Calculated results with some random noise added

crystal & space group & case & functional & remark & result \\
\hline
monoclinic HfO2 & - & nearest-neighbour pair of the N_O substitutional defect and Nb occupying one Hf site & approximate HSE06 & N_O–Nb_Hf(+6) may not be converged & (+6/+5) level measured from the valence band maximum 0.54 eV \\
β-Si3N4 & - & Hf on Si's site next to Mg on Si's site & approximate HSE06 & - & binding energy of the complex formed via Hf_Si(0) + Mg_Si(0) → Hf_Si–Mg_Si(0) 0.8 eV \\
zinc-blende ZnSe & - & Al_Zn-V_Se pair & approximate HSE06 & the host may rearrange around Al_Zn–v_Se(-1) & +1/-1 ionization level above the VBM 2.2 eV \\
wurtzite GaN & P63mc & single S atom replacing N as a nearest neighbour of the O-on-N substitution & approximate HSE06 & - & binding energy (positive if they attract) (Fermi level at mid-gap) -0.56 eV \\
GeO2 & P3121 & Al in interstitial configuration with charge +3, α-quartz & approximate HSE06 & - & migration barrier (along [0 0 1]) 0.41 eV \\
4H-SiC & P63mc & O_i interstitial beside a N atom at an interstitial site & approximate HSE06 & N_i–O_i can rearrange into a lower defect; N_i can rearrange into a lower defect & neutral-state association energy 1.41 eV \\
wurtzite AlN & P63mc & C substituting for N directly beside the Ti-on-Al substitution & approximate HSE06 & C_N–Ti_Al(+4) may not be converged & fixed-charge binding energy for C_N(+3) + Ti_Al(+1) → C_N–Ti_Al(+4) -0.22 eV \\
tetragonal SrTiO3 & - & complex of H at an interstitial site and Na on the Sr sublattice at nearest-neighbour separation & approximate HSE06 & sensitive to the host's soft mode; the perfect host can distort, which the reference lacks & binding energy with the Fermi level at the conduction band's bottom 0.59 eV \\
Hf0.5Zr0.5O2 in hafnia's polar orthorhombic form, with Hf and Zr in alternate (001) planes & - & W substituting for Hf beside a Ga_Hf substitution & approximate HSE06 & a level of Ga_Hf–W_Hf may be missing & (+2/+1) level measured from the valence band maximum 0.23 eV \\
zinc-blende ZnTe & - & As atom at an interstitial site [+1] & approximate HSE06 & - & migration barrier (in all three dimensions) 0.73 eV \\
rock-salt MgO & - & Na on the Mg sublattice directly beside one Na atom in place of a host Mg atom & approximate HSE06 & - & transition level above valence band (0/-1) 0.42 eV \\
germanium & - & Sb substituting for Ge paired with a single F interstitial at nearest-neighbour distance & approximate HSE06 & - & binding energy associated with Sb_Ge(+1) + F_i(-1) → Sb_Ge–F_i(0) 0.73 eV \\
monoclinic Ga2O3 & - & first-neighbour pair formed by a single Ti atom replacing Ga and the In_Ga substitutional defect & approximate HSE06 & - & thermodynamic +1/0 level above the valence band 3.22 eV \\
2H-WS2 & P63/mmc & Mo substituting for W next to N at a S site & approximate HSE06 & - & E_B (neutral) -0.17 eV \\
bixbyite Y2O3 & - & O atom at an interstitial site beside interstitial H & approximate HSE06 & - & location of ε(-1/-3) above the valence band edge 3.99 eV \\
TiO2 & P42/mnm & migration of interstitial Zr, rutile, charge +4 & approximate r2SCAN & In r2SCAN a form with the displaced host atom further from the guest, or the host further rearranged, lies up to 0.5 eV below the lowest compact form & activation energy for migration (along [0 0 1]) 1.29 eV \\